These calculated values have been blurred a little, so none is exact

## 4H-SiC in P63mc, #186, O–O defect pair (O(C)–O(C))
approximate HSE results
(2+/0) defect level above the top of the valence band: 2.22 eV

## monoclinic HfO2, Lu–Si defect pair (Lu(Hf)–Si(Hf))
approximate HSE results
remark: the host may rearrange around Lu_Hf–Si_Hf(+1)
E_bind (> 0 is attractive) for Fermi level at the host's own trapped hole's level: 0.38 eV